Estimates for ideal, clean interfaces

ML-estimated r2SCAN+rVV10 gives Ag(100) grown on K2S(111) (remark: this method failed a lab check: work of separation) a W_sep of 0.3 J/m².
ML-estimated r2SCAN+rVV10 gives Cd(10-11) grown on Pd(110) a W_sep of 3.6 J/m².
ML-estimated r2SCAN+rVV10 predicts that Ti2AlN(0001) grown on ScGe(010) has a W_sep of 3 J/m².
ML-estimated r2SCAN+rVV10 gives P63/mmc AuSn(10-11) on P63/mmc Sc2O2S(0001) (remark: this method failed a lab check: work of separation) a W_sep of 0.5 J/m².